Note: every value here is a machine-learned estimate of the named method's result; none was calculated or measured. Some random noise has been added.

For the interfacial work of separation (both surfaces relaxed, impurity retained by the one that binds it more strongly) of an overlayer of RuAl(110) on Hf-ended SrHfO3(101) (orthorhombic perovskite structure) with Cl at 0.45 monolayer coverage at the buried interface (remark: not checked against measurements), ML-predicted DFT-r2SCAN yields 0.20 J m-2.
When AgMg(110) deposited over F at 6.7 atoms per nm² on Si-ended Ti3SiC2(0001) (312 MAX structure) (remark: not checked against measurements) is treated with ML-predicted DFT-r2SCAN, the relaxed work of separation (impurity left on the energetically preferred surface) is 0.18 J m-2.
As for Cu(001) on N-ended TaN(10-12) (tungsten carbide structure) with O at an areal density of 8.0 nm^-2 where the two meet (remark: not checked against measurements), the interfacial work of separation with ML-predicted DFT-r2SCAN comes out at 0.83 J m-2.
In this work, the interfacial work of separation (both surfaces relaxed, impurity retained by the one that binds it more strongly) for Na(110) on TaN(001) (rock salt structure) with 1.4e15 B atoms per square centimetre trapped beneath the film (remark: not checked against measurements) at the ML-predicted DFT-r2SCAN level is 1.17 J m-2.
Based on ML-predicted DFT-r2SCAN, the work of separation for an overlayer of Ag(111) on Sr2TiO4(001) (K2NiF4 structure) with Cl at a dose of 6.7e14 cm^-2 at the buried interface (remark: not checked against measurements) is estimated at 0.5 J m-2.
